Estimated by a model fitted to DFT

ML-predicted HSE06 run on 4H-SiC (P63mc), In on C's site next to interstitial O finished: binding energy (positive if they attract) (In_C(+2) + O_i(0) → In_C–O_i(+2)) = 1.23 eV
ML-HSE06 run on monoclinic hafnium oxide, (Ca_{Hf} + I_{O}) complex (remark: shallow levels aren't counted) finished: transition level above valence band (+1/-1) = 1.79 eV